orthorhombic Ag2SiTe2S (Cmc2_1), Li interstitial defect (Li_i) | an ML model of the study of a defect (r²SCAN+rVV10, against HSE06's band edges) (remark: further charges may be stable) | defect's formation energy in mid-gap, under the growth that favours it 1.01 eV
rhombohedral In6TeO12 (R-3), substitutional Ga impurity at the O site (Ga_O), growth conditions most conducive to defect formation | ML-r²SCAN with HSE06 band edges (remark: further charges may be stable) | formation energy with Fermi level in mid gap 2.26 eV
trigonal BaNi2MgSi2O8 (P-3m1), substitutional La impurity at the Ni site (La_Ni), growth conditions most conducive to defect formation | ML-r²SCAN with HSE06 band edges (remark: further charges may be stable) | formation energy with Fermi level in mid gap 2.79 eV
tetragonal ordered Hf0.5Zr0.5O2 (P-4m2), K interstitial defect (K_i) | an ML model of the study of a defect (r²SCAN, against HSE06's band edges, with one trapped carrier's self-interaction removed) (remark: further charges may be stable) | defect's formation energy in mid-gap, under the growth that favours it 5.43 eV
trigonal AgScP2Se6 (P-31c), substitutional Br impurity at the Se site (Br_Se), growth conditions most conducive to defect formation | ML-r²SCAN+rVV10 with HSE06 band edges (remark: further charges may be stable) | formation energy with Fermi level in mid gap 1.31 eV
triclinic ZnIn2TeSe3 (P1), substitutional Li impurity at the Zn site (Li_Zn), growth conditions most conducive to defect formation | ML-r²SCAN+rVV10 with HSE06 band edges (remark: further charges may be stable) | formation energy with Fermi level in mid gap 0.44 eV
Ca4Ta6O19 (I23), Pm on Ca's site | an ML model of the study of a defect (r²SCAN, against HSE06's band edges) (remark: further charges may be stable) | defect's formation energy in mid-gap, under the growth that favours it -1.82 eV
NiPtP4 (P-1), Sc on Pt's site, in the growth that favours it most | ML-r²SCAN with HSE06 band edges (remark: further charges may be stable) | formation energy with Fermi level in mid gap 1.97 eV
orthorhombic MgP2 (Pna2_1), substitutional Si impurity at the P site (Si_P) | an ML model of the study of a defect (r²SCAN, against HSE06's band edges) (remark: further charges may be stable) | defect's formation energy in mid-gap, under the growth that favours it 1.94 eV
In2AlAsP2 (C2), Li on In's site, in the growth that favours it most | ML-r²SCAN+rVV10 with HSE06 band edges (remark: further charges may be stable) | formation energy with Fermi level in mid gap 1.57 eV
tetragonal ordered Cd0.5Zn0.5S (P-4m2), substitutional Tl impurity at the Cd site (Tl_Cd) | an ML model of the study of a defect (r²SCAN, against HSE06's band edges, with one trapped carrier's self-interaction removed) (remark: further charges may be stable) | defect's formation energy in mid-gap, under the growth that favours it 0.35 eV
monoclinic antimony sulfate (P2_1/c), H interstitial defect (H_i), growth conditions most conducive to defect formation | ML-r²SCAN with HSE06 band edges (remark: further charges may be stable) | formation energy with Fermi level in mid gap 0.94 eV
CsRbCuAs (Pmn21), As vacancy, in the growth that favours it most | ML-r²SCAN with HSE06 band edges (remark: further charges may be stable) | formation energy with Fermi level in mid gap 1.34 eV
monoclinic HgZn2Se3 (Cc), substitutional O impurity at the Se site (O_Se) | an ML model of the study of a defect (r²SCAN+rVV10, against HSE06's band edges, with one trapped carrier's self-interaction removed) (remark: further charges may be stable) | defect's formation energy in mid-gap, under the growth that favours it 1.00 eV
KFeBSe4S (P21/c), interstitial H | an ML model of the study of a defect (r²SCAN+rVV10, against HSE06's band edges, with one trapped carrier's self-interaction removed) (remark: further charges may be stable) | defect's formation energy in mid-gap, under the growth that favours it 1.23 eV
rhombohedral magnesium cyanamide (R-3m), substitutional Al impurity at the Mg site (Al_Mg), growth conditions most conducive to defect formation | ML-r²SCAN with HSE06 band edges (remark: further charges may be stable) | formation energy with Fermi level in mid gap 2.14 eV
Hf2MgTl8ZnTe10 (P-1), Mg on Zn's site, in the growth that favours it most | ML-r²SCAN+rVV10 with HSE06 band edges (remark: further charges may be stable) | formation energy with Fermi level in mid gap 0.05 eV
monoclinic RbCoIrS3 (P2_1/m), H interstitial defect (H_i) | an ML model of the study of a defect (r²SCAN, against HSE06's band edges) (remark: further charges may be stable) | defect's formation energy in mid-gap, under the growth that favours it 1.51 eV
SrZn7O8 (P3m1), Zn on Sr's site, in the growth that favours it most | ML-r²SCAN with HSE06 band edges (remark: further charges may be stable) | formation energy with Fermi level in mid gap -0.53 eV
rhombohedral CdInPS (R3m), substitutional Na impurity at the Cd site (Na_Cd) | an ML model of the study of a defect (r²SCAN+rVV10, against HSE06's band edges, with one trapped carrier's self-interaction removed) (remark: further charges may be stable) | defect's formation energy in mid-gap, under the growth that favours it 1.17 eV
CdS (P63mc), interstitial Na, in the growth that favours it most | ML-r²SCAN+rVV10 with HSE06 band edges (remark: further charges may be stable) | formation energy with Fermi level in mid gap -0.07 eV
orthorhombic lanthanum yttrium oxide (Pnma), substitutional Dy impurity at the La site (Dy_La), growth conditions most conducive to defect formation | ML-r²SCAN with HSE06 band edges (remark: further charges may be stable) | formation energy with Fermi level in mid gap 0.45 eV
Ba(AsF6)2 (P1), In on As's site, in the growth that favours it most | ML-r²SCAN+rVV10 with HSE06 band edges (remark: further charges may be stable) | formation energy with Fermi level in mid gap 2.21 eV
hexagonal LiNbSeS (P6_3mc), substitutional N impurity at the S site (N_S) | an ML model of the study of a defect (r²SCAN+rVV10, against HSE06's band edges, with one trapped carrier's self-interaction removed) (remark: further charges may be stable) | defect's formation energy in mid-gap, under the growth that favours it 1.04 eV
cubic Bi3Ga5O12 (Ia-3d), antisite Ga on the Bi sublattice (Ga_Bi), growth conditions most conducive to defect formation | ML-r²SCAN with HSE06 band edges (remark: further charges may be stable) | formation energy with Fermi level in mid gap 1.74 eV
orthorhombic lanthanum aluminate (Pnma), interstitial Al (Al_i), growth conditions most conducive to defect formation | ML-r²SCAN with HSE06 band edges (remark: further charges may be stable) | formation energy with Fermi level in mid gap 3.42 eV
Nd2MgSnO6 (P21/c), F on O's site, in the growth that favours it most | ML-r²SCAN with HSE06 band edges (remark: further charges may be stable) | formation energy with Fermi level in mid gap 0.46 eV
GeSe2 (Fdd2), interstitial H | an ML model of the study of a defect (r²SCAN, against HSE06's band edges, with one trapped carrier's self-interaction removed) (remark: further charges may be stable) | defect's formation energy in mid-gap, under the growth that favours it 1.33 eV
monoclinic Pb3TiO5 (P2_1), H interstitial defect (H_i) | an ML model of the study of a defect (r²SCAN, against HSE06's band edges) (remark: further charges may be stable) | defect's formation energy in mid-gap, under the growth that favours it 0.56 eV
Zn4Se3S (P-43m), As on Se's site, in the growth that favours it most | ML-r²SCAN with HSE06 band edges (remark: further charges may be stable) | formation energy with Fermi level in mid gap 0.56 eV
rhombohedral Na2Ta4S11 (R-3c), antisite Na on the Ta sublattice (Na_Ta), growth conditions most conducive to defect formation | ML-r²SCAN with HSE06 band edges (remark: further charges may be stable) | formation energy with Fermi level in mid gap 2.51 eV
orthorhombic CdBeS2 (Pna2_1), substitutional Li impurity at the Be site (Li_Be) | an ML model of the study of a defect (r²SCAN+rVV10, against HSE06's band edges, with one trapped carrier's self-interaction removed) (remark: further charges may be stable) | defect's formation energy in mid-gap, under the growth that favours it 0.07 eV